Surrogate-model predictions for real and hypothetical materials

Calculations on amorphous Ge29Si22Sb10Se39 with ML-r2SCAN+D3 (remark: a learned potential made the glass) yield a formation energy per atom of -0.08 eV atom⁻¹.